Compound  Symmetry  Case  Functional  Remark  Result
tetragonal AgNiCaGe  P4/nmm  (201) face  ML-r²SCAN  -  WF 3.5 eV
CaLa(O2)2F  P1  -  ML-r²SCAN  -  rigidity modulus 36 GPa
hexagonal CoMn$_{5}$V$_{6}$  P6/mmm  -  ML-r²SCAN  -  Drude plasma energy ħΩ_p 3.3 eV
tetragonal Nb$_{4}$O$_{5}$(100) on orthorhombic BaTiO$_{3}$(010)  -  -  ML-r2SCAN+rVV10  this method failed a lab check  work of separation (WoS) 2.2 J m-2